Surrogate-model predictions

Fd-3m LiGa(100) on a P63/mmc Sr(10-10) substrate; surrogate r2SCAN+rVV10; work of separation: 1.18 J/m²